Calculated results with some random noise added

bixbyite indium sesquioxide in Ia-3, $\mathrm{C_{O}}$–$\mathrm{F_{i}}$ pair; approximate hybrid DFT (HSE06) (remark: C_O–F_i(+2) can rearrange into a lower defect; F_i can rearrange into a lower defect); binding energy E$_b$ (positive means attraction) for neutral defects 2.84 eV
SiC (carborundum) in F-43m, Ar interstitial migration, 3C, q=0; approximate hybrid DFT (HSE06); energy barrier for three-dimensional migration 2.06 eV
anatase titanium(IV) oxide in I4$_1$/amd, $\mathrm{Mg_{Ti}}$–$\mathrm{Y_{Ti}}$ pair; approximate hybrid DFT (HSE06) (remark: the host may rearrange around Mg_Ti–Y_Ti(0)); binding energy E$_b$ (positive means attraction) for $\mathrm{Mg_{Ti}}$ (q = 0) + $\mathrm{Y_{Ti}}$ (q = 0) → ($\mathrm{Mg_{Ti}}$–$\mathrm{Y_{Ti}}$) (q = 0) 0.47 eV
wurtzite GaN in P63mc, Mn on Ga's site next to S on N's site; approximate hybrid DFT (HSE06); binding energy E$_b$ (positive means attraction) for E$_F$ = E$_v$ + E$_g$/2 0.36 eV
monoclinic zirconium oxide in P2$_1$/c, $\mathrm{Cl_{O}}$–$\mathrm{V_{O}}$ pair; approximate hybrid DFT (HSE06); binding energy E$_b$ (positive means attraction) for $\mathrm{Cl_{O}}$ (q = -1) + $\mathrm{V_{O}}$ (q = -1) → ($\mathrm{Cl_{O}}$–$\mathrm{V_{O}}$) (q = -2) 0.08 eV
m-hafnium dioxide, $\mathrm{In_{Hf}}$–$\mathrm{V_{O}}$ pair; approximate hybrid DFT (HSE06); binding energy E$_b$ (positive means attraction) for $\mathrm{In_{Hf}}$ (q = -1) + $\mathrm{V_{O}}$ (q = -1) → ($\mathrm{In_{Hf}}$–$\mathrm{V_{O}}$) (q = -2) 1.73 eV
β-gallia in C2/m, $\mathrm{Fe_{Ga}}$–$\mathrm{H_{i}}$ pair; approximate hybrid DFT (HSE06); (1+/2+) level's depth below the conduction band minimum 4.38 eV
BAs (boron monoarsenide) in F-43m, F interstitial migration, zinc-blende, q=+1; approximate DFT (r2SCAN) (remark: At the lowest form or the saddle a carrier is only weakly bound, and spreads over much of the supercell; The program warned of excitonic_instability at the lowest form or on the highest hop, so an electronic state may not be the lowest); energy barrier for three-dimensional migration 1.59 eV
SnO$_2$ (tin(IV) oxide) in P4$_2$/mnm, Zn interstitial migration, rutile, q=+2; approximate hybrid DFT (HSE06) (remark: The lowest form's or the saddle's largest moves, in the smaller cell and then in HSE06, add up to over 0.8 Å, so HSE06's value is less sure); migration barrier along [0 0 1] 0.22 eV
beta-trisilicon tetranitride, $\mathrm{C_{N}}$–$\mathrm{Hf_{Si}}$ pair; approximate hybrid DFT (HSE06); binding energy E$_b$ (positive means attraction) for E$_F$ = E$_v$ + E$_g$/2 0.04 eV
sapphire (aluminium oxide), $\mathrm{Y_{Al}}$–$\mathrm{Y_{Al}}$ pair; approximate hybrid DFT (HSE06); binding energy E$_b$ (positive means attraction) for p-type limit, E$_F$ = E$_v$ 0.1 eV
zinc-blende InP in F-43m, P on In's site next to Sn on In's site; approximate hybrid DFT (HSE06); binding energy E$_b$ (positive means attraction) for $\mathrm{P_{In}}$ (q = 0) + $\mathrm{Sn_{In}}$ (q = +1) → ($\mathrm{P_{In}}$–$\mathrm{Sn_{In}}$) (q = +1) 0.21 eV
BN (boron nitride) in P6$_3$/mmc, H interstitial migration, hexagonal, q=-1; approximate hybrid DFT (HSE06); migration energy for two-dimensional diffusion in the (0 0 1) plane 0.05 eV
zincblende gallium monoarsenide in F-43m, $\mathrm{Mg_{Ga}}$–$\mathrm{V_{As}}$ pair; approximate hybrid DFT (HSE06); (0/2+) level's depth below the conduction band minimum 1.49 eV
ordered Hf$_{0.5}$Zr$_{0.5}$O$_2$ in Pc, $\mathrm{Si_{Hf}}$–$\mathrm{V_{O}}$ pair, alloy in an ordered configuration; approximate hybrid DFT (HSE06); (2-/1-) level relative to the valence band maximum 4.88 eV
diamond-cubic germanium, $\mathrm{C_{Ge}}$–$\mathrm{Li_{i}}$ pair; approximate hybrid DFT (HSE06); binding energy E$_b$ (positive means attraction) for neutral defects -0.15 eV
wurtzite BeO in P63mc, B on Be's site next to interstitial H; approximate hybrid DFT (HSE06); binding energy E$_b$ (positive means attraction) for E$_F$ = E$_v$ + E$_g$/2 -0.26 eV
α-quartz silicon(IV) oxide in P3$_2$21, $\mathrm{N_{O}}$–$\mathrm{Sn_{Si}}$ pair; approximate hybrid DFT (HSE06); binding energy E$_b$ (positive means attraction) for $\mathrm{N_{O}}$ (q = +1) + $\mathrm{Sn_{Si}}$ (q = 0) → ($\mathrm{N_{O}}$–$\mathrm{Sn_{Si}}$) (q = +1) -0.02 eV
cubic Y2O3 in Ia-3, Ca on Y's site next to interstitial H; approximate hybrid DFT (HSE06); (2-/0) level relative to the valence band maximum 4.13 eV
alpha-quartz GeO2 in P3121, P on Ge's site next to a vacancy of Ge; approximate hybrid DFT (HSE06) (remark: the host may rearrange around P_Ge–v_Ge(+1); P_Ge–v_Ge can rearrange into a lower defect; v_Ge can rearrange into a lower defect); binding energy E$_b$ (positive means attraction) for E$_F$ = E$_v$ + E$_g$/2 0.88 eV
Si$_2$N$_2$O (disilicon dinitride oxide) in Cmc2$_1$, Zn interstitial migration, orthorhombic, q=0; approximate DFT (r2SCAN); migration barrier along [0 0 1] 0.36 eV
SnO in P4/nmm, Pt migration by the interstitial mechanism, tetragonal, charge 0; approximate hybrid DFT (HSE06); migration energy for two-dimensional diffusion in the (0 0 1) plane 0.69 eV
c-elemental silicon, $\mathrm{C_{i}}$–$\mathrm{O_{i}}$ pair; approximate hybrid DFT (HSE06); binding energy E$_b$ (positive means attraction) for $\mathrm{C_{i}}$ (q = 0) + $\mathrm{O_{i}}$ (q = 0) → ($\mathrm{C_{i}}$–$\mathrm{O_{i}}$) (q = 0) 1.57 eV
zincite (zinc monoxide), $\mathrm{Cu_{Zn}}$–$\mathrm{Sn_{Zn}}$ pair; approximate hybrid DFT (HSE06); binding energy E$_b$ (positive means attraction) for E$_F$ = E$_v$ + E$_g$/2 0.38 eV
InGaZnO$_4$ (indium gallium zinc oxide) in P2/m, $\mathrm{Mg_{Zn}}$–$\mathrm{O_{i}}$ pair, alloy in an ordered configuration; approximate hybrid DFT (HSE06); binding energy E$_b$ (positive means attraction) for $\mathrm{Mg_{Zn}}$ (q = 0) + $\mathrm{O_{i}}$ (q = +1) → ($\mathrm{Mg_{Zn}}$–$\mathrm{O_{i}}$) (q = +1) -0.11 eV
tetragonal strontium titanium oxide, $\mathrm{Nb_{Ti}}$–$\mathrm{V_{Sr}}$ pair; approximate hybrid DFT (HSE06) (remark: sensitive to the host's soft mode; the perfect host can distort, which the reference lacks; the host may rearrange around Nb_Ti–v_Sr(+2); a lower state of Nb_Ti–v_Sr(+2) may be missing); (1-/2+) level relative to the valence band maximum 0.77 eV
C (carbon) in Fd-3m, $\mathrm{P_{C}}$–$\mathrm{P_{C}}$ pair; approximate hybrid DFT (HSE06); binding energy E$_b$ (positive means attraction) for $\mathrm{P_{C}}$ (q = +1) + $\mathrm{P_{C}}$ (q = +1) → ($\mathrm{P_{C}}$–$\mathrm{P_{C}}$) (q = +2) -2.84 eV
AlAs (aluminium arsenide) in F-43m, S interstitial migration, zinc-blende, q=0; approximate DFT (r2SCAN); energy barrier for three-dimensional migration 0.58 eV
hexagonal lanthanum(III) oxide in P-3m1, $\mathrm{F_{O}}$–$\mathrm{Zr_{La}}$ pair; approximate hybrid DFT (HSE06); (1+/2+) level relative to the valence band maximum 5.07 eV
Cu$_2$O (dicopper oxide) in Pn-3m, $\mathrm{H_{i}}$–$\mathrm{H_{i}}$ pair; approximate hybrid DFT (HSE06) (remark: the host may rearrange around H_i–H_i(-2); the host may rearrange around H_i(-1)); binding energy E$_b$ (positive means attraction) for n-type limit, E$_F$ = E$_c$ 0.46 eV
rocksalt magnesium monoxide, $\mathrm{V_{Mg}}$–$\mathrm{V_{Mg}}$ pair; approximate hybrid DFT (HSE06) (remark: v_Mg–v_Mg(-4) may not be converged); binding energy E$_b$ (positive means attraction) for $\mathrm{V_{Mg}}$ (q = -2) + $\mathrm{V_{Mg}}$ (q = -2) → ($\mathrm{V_{Mg}}$–$\mathrm{V_{Mg}}$) (q = -4) -1.75 eV